Estimated by a model fitted to DFT

With surrogate DFT-HSE06, we obtain for the complex formed by hafnium-site phosphorus and hydrogen in an interstitial position in baddeleyite-type HfO2 a binding energy (positive if they attract) (between neutral defects) of 3.48 eV.
Calculations on the complex formed by aluminum-site niobium and aluminum-site tin in α-Al2O3 with surrogate DFT-HSE06 yield a binding energy (positive if they attract) (Nb_Al(+2) + Sn_Al(+1) → Nb_Al–Sn_Al(+3)) of -0.82 eV.